Surrogate-model predictions

MgO, Fe_Mg–Hf_Mg pair
functional: ML-predicted DFT-HSE06
pair binding energy (energy released on pairing) for E_F at the VBM: -1.32 eV

β-Si₃N₄, Hf_Si–Sn_Si pair
functional: ML-estimated DFT-HSE06
pair binding energy (energy released on pairing) for (Hf_Si–Sn_Si)²⁻ formed from Hf_Si⁰ + Sn_Si²⁻: 0.48 eV

β-Ga₂O₃ in C2/m, Li_Ga–Mo_Ga pair
functional: surrogate DFT-HSE06
pair binding energy (energy released on pairing) for neutral defects: 4.15 eV

bixbyite In₂O₃ in Ia-3, Ca_In–Ta_In pair
functional: ML-predicted DFT-HSE06
pair binding energy (energy released on pairing) for E_F at the CBM: 0.99 eV

α-quartz SiO2 in P3221, F on O's site next to Li on Si's site
functional: estimated DFT-HSE06
pair binding energy (energy released on pairing) for (F_O–Li_Si)⁰ formed from F_O⁺ + Li_Si⁻: 3.43 eV

2H-WS₂, As_S–O_S pair
functional: surrogate DFT-HSE06
pair binding energy (energy released on pairing) for E_F at midgap: 0.02 eV

CuAu-type InGaAs₂, Lu_Ga–Mo_Ga pair, compositionally ordered alloy
functional: ML-estimated DFT-HSE06
pair binding energy (energy released on pairing) for (Lu_Ga–Mo_Ga)⁺ formed from Lu_Ga⁰ + Mo_Ga⁺: 0.04 eV

wurtzite AlN in P63mc, As on Al's site next to Zn on Al's site
functional: ML-estimated DFT-HSE06
pair binding energy (energy released on pairing) for neutral defects: 2.89 eV